Machine-learning estimates, not calculations

gallium nitride, pair made of Ga-site Sn and Ga-site Mo by ML-HSE (remark: shallow levels aren't counted) → charge-state transition level (+3/+2) under the CBM 2.15 eV
monoclinic HfO2 (P21/c), Cd on Hf's site next to Y on Hf's site by ML-predicted HSE → complex binding energy (Cd_Hf• + Y_Hf× ⇌ (Cd_Hf-Y_Hf)•, > 0 is attractive) 0.74 eV
Al2O3 (R-3c), Nb migration by the interstitial mechanism, corundum, charge +5 by ML-predicted r²SCAN → migration barrier 4.72 eV
InGaZnO4 (P2/m), Ag on Ga's site next to Sn on Ga's site, an ordered alloy by ML-HSE → complex binding energy (Ag_Ga′′ + Sn_Ga• ⇌ (Ag_Ga-Sn_Ga)′, > 0 is attractive) 0.83 eV
4H-silicon carbide, interstitial As diffusion, singly positive by ML-predicted r²SCAN → migration barrier 2.28 eV
wurtzite AlN (P63mc), Mn on Al's site next to interstitial Li by estimated HSE → complex binding energy (Mn_Al•• + Liᵢ• ⇌ (Mn_Al-Liᵢ)•••, > 0 is attractive) -1.07 eV
Si (Fd-3m), Au migration by the interstitial mechanism, diamond-cubic, charge 0 by surrogate HSE → migration barrier 0.34 eV
α-quartz germanium dioxide, interstitial B diffusion, triply positive by estimated HSE → migration barrier 0.82 eV
SiO2 (P3221), Cu migration by the interstitial mechanism, α-quartz, charge 0 by ML-estimated r²SCAN → migration barrier 0.13 eV
monoclinic zirconia, interstitial Mo diffusion, singly positive by estimated r²SCAN → migration barrier 2.67 eV
cubic yttrium oxide, pair made of O-site S and Y-site Mn by surrogate HSE (remark: shallow levels aren't counted) → charge-state transition level (+1/0) referenced to the VBM 1.99 eV
germanium, pair made of substitutional Hf and substitutional Bi by ML-HSE → complex binding energy (Bi_Ge• + Hf_Ge× ⇌ (Bi_Ge-Hf_Ge)•, > 0 is attractive) 0.11 eV